Machine-learning estimates, not calculations

1. wurtzite ZnO in P63mc, missing O atom next to a Li interstitial: surrogate HSE06 binding energy for v_O(+2) + Li_i(+1) → v_O–Li_i(+3) -0.88 eV
2. rutile SnO2, complex of substitutional nickel on the tin sublattice and silicon in place of one tin atom: surrogate HSE06 energy lowering upon pairing, Ni_Sn(0) + Si_Sn(+1) → Ni_Sn–Si_Sn(+1) 0.64 eV
3. monoclinic HfO2 in P21/c, single Te atom replacing O directly beside one Mg atom in place of a host Hf atom: ML-predicted HSE06 binding energy (positive if they attract) (between neutral defects) 3.95 eV
4. InGaZnO4 in P2/m, Sc occupying one Ga site as a nearest neighbour of Ge on the Ga sublattice, an ordered alloy: ML-predicted HSE06 binding energy associated with Ge_Ga(+1) + Sc_Ga(0) → Ge_Ga–Sc_Ga(+1) 0.05 eV
5. wurtzite AlN, 1NN complex of interstitial H with a single N interstitial: ML-predicted HSE06 binding energy (positive if they attract) (H_i(+1) + N_i(-1) → H_i–N_i(0)) 2.5 eV
6. α-Al2O3, 1NN complex of one Na atom in an interstitial position with Ge occupying one Al site: ML-HSE06 binding energy (positive if they attract) (between neutral defects) 3.58 eV
7. 4H-SiC, Cu atom at an interstitial site beside As substituting for Si: ML-estimated HSE06 binding energy (Fermi level at mid-gap) -0.44 eV
8. beta-Ga2O3 in C2/m, interstitial Cu next to interstitial Fe: surrogate HSE06 association energy for Cu_i(+1) + Fe_i(+1) → Cu_i–Fe_i(+2) -0.14 eV
9. diamond cubic Si in Fd-3m, complex of tellurium in place of one silicon atom and a Na_i interstitial: estimated HSE06 reaction energy gain for Te_Si(+1) + Na_i(+1) → Te_Si–Na_i(+2) -0.23 eV
10. wurtzite GaN, complex of substitutional phosphorus on the gallium sublattice and scandium substituting for gallium: ML-HSE06 binding energy (positive if they attract) (P_Ga(0) + Sc_Ga(0) → P_Ga–Sc_Ga(0)) 0.42 eV
11. alpha-quartz GeO2 in P3121, interstitial C next to interstitial vanadium (V, which isn't a vacancy): ML-predicted HSE06 binding energy (positive if they attract) (C_i(+2) + vanadium_i(+2) → C_i–vanadium_i(+4)) -1.95 eV
12. Hf0.5Zr0.5O2 in hafnia's polar orthorhombic form, with Hf and Zr in alternate (001) planes, Sr in place of one Hf atom next to a Ti_Zr substitution: ML-HSE06 Fermi-level-dependent binding energy at the host's own trapped hole's level 0.08 eV
13. bulk hexagonal BN, vacancy on the B site beside a F atom occupying a N site: ML-predicted HSE06 defect-pair binding energy for F_N(+1) + v_B(-1) → F_N–v_B(0) 5.05 eV
14. baddeleyite (ZrO2), complex of Sb substituting for Zr and a C interstitial: ML-predicted HSE06 binding energy, neutral complex from neutral partners 1.16 eV
15. Cu2O in Pn-3m, one Cl atom in an interstitial position immediately neighbouring substitutional As on the O site: ML-HSE06 energy gain upon As_O(-1) + Cl_i(0) → As_O–Cl_i(-1) 0.5 eV
16. α-quartz SiO2, nearest-neighbour pair of N at a site normally held by O and an interstitial Cu atom: ML-HSE06 stabilization energy of the pair in N_O(0) + Cu_i(+1) → N_O–Cu_i(+1) 1.33 eV